Estimates, from a fitted model

Just to confirm, the room-temperature ML-estimated transverse sound velocity of Sr2.99Y0.01Sb2 is 2082 m/s.